Learned estimates of DFT results for materials that may not exist (not calculations).

ML-DFT-HSE06 run on (001)-oriented Ge4Bi6Pb3Se13S3 surface (P1), from the bulk band edges finished: ionization energy = 5.44 eV
an ML model of a learned potential run on non-crystalline Ga0.05Sb0.6Te0.15Se0.2 finished: density = 5.84 g/cm³